Note: every value here is a machine-learned estimate of the named method's result; none was calculated or measured. Some random noise has been added.

Here the interfacial segregation energy for a single Cr interstitial placed at the TiSi (FeB type)-on-SiGe(110) interface (remark: an idealized interface) is given by ML-estimated r2SCAN as -1.94 eV.
Within ML-estimated HSE06, the pair binding energy (neutral charge states, negative if unbound) for a single Ti atom replacing Al directly beside interstitial Au in LaAlO3 (R-3c) comes to 3.3 eV.
The short answer is that the ML-estimated HSE06 pairing energy (isolated neutral defects minus neutral pair, positive if bound) for the nearest-neighbour pair of interstitial Hf and substitutional Br on the Si site in SiGe is 2.3 eV.
The ML-estimated r2SCAN result for the relaxed separation energy per unit area of W(110) bonded to Ti-ended Ti5Si3(0001) (Mn5Si3 structure) with O at a coverage of 0.87 ML in between (remark: not checked against measurements) is about 1.4 J/m².
